Within ML-r2SCAN meta-GGA, Sr2ScPdO6 in Fm-3m is found to have a gravimetric heat capacity at constant volume (298 K) of 0.481 J/g·K.